Compound & Space group & Theory & Highest polar longitudinal frequency [cm-1] \\
\hline
baryte (BaSO$_{4}$) & - & ML-r2SCAN & 1228 \\
monoclinic Tl$_{2}$SnHfO$_{4}$ (thallium tin hafnium oxide) & C2/c & ML-r2SCAN and r2SCAN+rVV10 & 647 \\
trigonal Sn$_{3}$Bi$_{3}$Ge$_{2}$TaO$_{14}$ & P321 & ML-r2SCAN & 837 \\
SiOSe & P213 & ML-r2SCAN & 1046 \\